Al2LiSr6 (Immm, No. 71), neutral strontium monovacancy (VSr), Sr-rich regime | ML-r2SCAN | formation energy: 1.0 eV
Sr3IrAg (C2/m), (010) surface | ML-r2SCAN | surface energy: 0.5 J/m2
In10LaSc (Pmmm, No. 47) | ML-r2SCAN | predicted band gap: 0.0 eV
CaLaHOCl2 (C2/c), at 300 K | ML-r2SCAN | isotopically pure lattice thermal conductivity: 2.4 W/(m K)